Na2Ga2Se7 (sodium gallium selenide) (C2) was studied in ML-DFT (r2SCAN), where its mean electron mass equals 0.57 m_e.
Within ML-r2SCAN+U, CrSb3(VO4)6 (Cc) is found to have a mean electron mass of 2.72 m_e.